Estimated by a model fitted to DFT

Compound & Symmetry & Case & Method & Result \\
\hline
Ge & - & Sb_Ge bound to a nearest-neighbour Ge vacancy [-2], diamond-cubic & surrogate HSE06 & kinetic barrier to long-range diffusion 0.9 eV \\
alpha-Al2O3 & R-3c & nearest-neighbor pair of iron substituting for aluminum and beryllium substituting for aluminum & surrogate HSE06 & binding energy with the Fermi level at the conduction band's bottom -0.73 eV \\